Machine-learning estimates, not calculations

ML-r²SCAN+rVV10 predicts that ThN(100)/Cu$_3$TaS$_4$(100) (remark: this method failed a lab check: work of separation) has a separation work of 1.62 J m-2.
ML-r²SCAN+rVV10 gives Ir$_3$Ge$_7$(100)/FeS$_2$(100) (remark: this method failed a lab check: work of separation) a separation work of 1.51 J m-2.
ML-r²SCAN+rVV10 predicts that La$_2$Sn$_2$O$_7$(100)/SnO(001) has a separation work of 0.63 J m-2.
ML-r²SCAN+rVV10 gives Mo$_3$Te$_4$(01-12)/ZnSe(110) (remark: this method failed a lab check: work of separation) a separation work of 0.32 J m-2.
ML-r²SCAN+rVV10 predicts that a film of Ru(0001) on brookite-type TiO$_2$(001) (remark: this method failed a lab check: a work of adhesion's change between two substrates) has an ideal work of separation (W$_{sep}$) of 1.53 J m-2.
ML-r²SCAN+rVV10 predicts that Pm-3n Mo3Ge(100) on P-3m1 CaZn2As2(0001) (remark: this method failed a lab check: work of separation) has a separation work of 2.46 J m-2.
ML-r²SCAN+rVV10 gives Sc$_5$Ge$_3$(0001)/KTbS$_2$(0001) (remark: this method failed a lab check: work of separation) a separation work of 1.19 J m-2.
ML-r²SCAN+rVV10 predicts that Ni$_3$Ge(100)/TbMg(100) has a separation work of 4.03 J m-2.
ML-r²SCAN+rVV10 gives Sr$_4$As$_2$O(001)/Cs$_2$HgO$_2$(001) a separation work of 0.5 J m-2.
ML-r²SCAN+rVV10 gives Ta$_2$Ni(110)/GaSb(110) (remark: this method failed a lab check: work of separation) a separation work of 2.85 J m-2.
ML-r²SCAN+rVV10 predicts that a film of Pt(001) on TaB(101) (remark: this method has passed no lab check, and failed one on pairs that react) has an ideal work of separation (W$_{sep}$) of 4.85 J m-2.
ML-r²SCAN+rVV10 gives K(110)/ScAuSn(110) (remark: this method failed a lab check: work of separation) a separation work of 1.16 J m-2.
ML-r²SCAN+rVV10 gives Pd$_5$B$_2$(201)/WB(001) a separation work of 3.56 J m-2.
ML-r²SCAN+rVV10 gives Ru$_5$Si$_3$(100)/PdHg(101) a separation work of 2.8 J m-2.
ML-r²SCAN+rVV10 predicts that Co$_2$B(101)/SrTe(100) (remark: this method failed a lab check: work of separation) has a separation work of 1.13 J m-2.
ML-r²SCAN+rVV10 predicts that WTe$_2$(001)/CoSi(100) has a separation work of 0.96 J m-2.
ML-r²SCAN+rVV10 gives I-4 Ni3P(110) on P63/mmc PtSb(10-11) a separation work of 2.34 J m-2.
ML-r²SCAN+rVV10 gives P4/mbm Ta3B2(110) on P41212 SiO2(101) (remark: this method failed a lab check: work of separation) a separation work of 2.72 J m-2.
ML-r²SCAN+rVV10 predicts that KDyS$_2$(10-14)/Sc$_2$Te$_3$(001) has a separation work of 0.53 J m-2.
ML-r²SCAN+rVV10 predicts that LaRh(001)/ZrTe$_2$(0001) has a separation work of 1.31 J m-2.
ML-r²SCAN+rVV10 gives a film of In(101) on Sb$_2$O$_3$(100) (remark: this method failed a lab check: a work of adhesion's change between two substrates) an ideal work of separation (W$_{sep}$) of 0.23 J m-2.
ML-r²SCAN+rVV10 gives NiSi$_2$(111)/Ta$_2$Si(112) a separation work of 3.61 J m-2.
ML-r²SCAN+rVV10 gives Ba$_2$HfS$_4$(001)/SrIn$_2$P$_2$(0001) a separation work of 0.88 J m-2.
ML-r²SCAN+rVV10 predicts that Pd$_2$Ge(10-10)/RbBr(110) (remark: this method failed a lab check: work of separation) has a separation work of 0.57 J m-2.